Surrogate-model predictions for real and hypothetical materials:

P-3m1 HfSe2(0001) grown on P4_2/mnm SnO2(101) was studied in ML-r²SCAN+rVV10 (remark: this method failed a lab check), where its work of separation equals 0.38 J/m². Within ML-r²SCAN+rVV10, Fm-3m Li3Sb(110) grown on Pm-3m Cu3Au(110) (remark: this method failed a lab check) is found to have a work of separation of 1.88 J/m². Within ML-r²SCAN+rVV10, P6_3/mmc NiAs(10-11) grown on Fm-3m Rh(100), fit 2 (remark: this method failed a lab check) is found to have a work of separation of 3.69 J/m². P4/mmm TiAl(101) grown on Fm-3m BaTe(100) was studied in ML-r²SCAN+rVV10 (remark: this method failed a lab check), where its work of separation equals 0.93 J/m².